Surrogate-model predictions

a cubic LaMg2 (111)/fcc Au (111) junction was studied in ML-r2SCAN+rVV10, where its work of separation equals 3 J/m^2. Fd-3m MgAl2O4(110) on P-43m Cu3NbS4(110) was studied in ML-r2SCAN+rVV10, where its work of separation equals 1.3 J/m^2.